ML-r²SCAN predicts that hexagonal Sc₃Ru₃SiAs₂ (P6̄2m, no. 189) has a shear modulus of 97 GPa.
ML-r²SCAN+rVV10 predicts that cubic Cs₂La₅In₃Mo₃Ru₂ (F4̄3m, no. 216) has a shear modulus of 17.5 GPa.
ML-r²SCAN gives orthorhombic Mg₃Ir₂Ge₃ (Cmcm, no. 63) a shear modulus of 38.2 GPa.
ML-r²SCAN gives triclinic Ti₄ZrC₄ (P1̄, no. 2) a shear modulus of 151 GPa.